Output of a DFT surrogate for materials that may not exist (not first-principles results).

YHf2Zr6 [P-6m2, hexagonal]
functional: ML-r2SCAN
optical reflectivity R at 650 nm: 58.4 %